Approximate values from a learned model for materials that may not exist

Crystal & Space group & Case & Method & Remark & Result \\
\hline
K2In2TeS3 & No. 5 & - & ML-r2SCAN+rVV10 & - & hole DOS effective mass 1.69 m_0 \\
CdBiTe2F & P4/nmm & - & ML-r2SCAN+rVV10 and r2SCAN & - & integrated intensity of the strongest infrared absorption band 1539 km/mol \\
amorphous 41.8Al2O3·45.4HfO2·12.8TiO2 & - & - & ML-r2SCAN with HSE06's shift & a learned potential made the glass; this method failed a lab check & n(633 nm) 1.900 \\
CrAs & No. 63 & - & ML-r2SCAN & - & Debye-averaged speed of sound 3.58 km s⁻¹ \\
Tb3CuSnTe7 & No. 173 & - & ML-r2SCAN & - & vib. free energy (1000 K) -529 meV atom⁻¹ \\
SrCaAg2P2 & No. 164 & - & ML-r2SCAN & - & elastic constant C33 80 GPa \\
YNi2(110) [Fd-3m] contact on RbTmO2(0001) [R-3m], coincidence cell 3 & - & - & ML-r2SCAN+rVV10 with HSE06 band edges & this method failed a lab check; 4f levels left out & φBp 0.93 eV \\
Al9Ni10Ag3Ru2 & No. 123 & - & ML-r2SCAN & - & bulk modulus 163 GPa \\
Y3LuRh8 & No. 160 & - & ML-r2SCAN & - & elastic constant C44 65.3 GPa \\
Sr3Ga2O6 & No. 64 & - & ML-r2SCAN & - & frequency of the strongest IR mode 347 cm^-1 \\
amorphous Ni60Na26Mg14 oxide & - & - & ML-r2SCAN with HSE06's shift & a learned potential made the glass; this method failed a lab check & n(633 nm) 1.907 \\
Ba2MgB6O12 & No. 148 & temperature: 300 K & ML-r2SCAN & - & phononic thermal diffusivity 1.37 mm²/s \\
Au2RhZn3Ge4 & P-4m2 & - & ML-r2SCAN & - & worst-axis ρ0λ 17.8 ×10⁻¹⁶ Ω m² \\
Na3SI & Pnma & - & ML-r2SCAN+rVV10 & - & estimated minimum vertical gap between the valence and conduction bands 3.02 eV \\
Ba2RhZn3 & No. 194 & - & ML-r2SCAN & - & CIELAB lightness L* 78.1 \\
K5NaO2Te & No. 123 & - & ML-r2SCAN+rVV10 shifted to the HSE06 gap & - & direct absorption onset at α = 1 μm⁻¹ 2.22 eV \\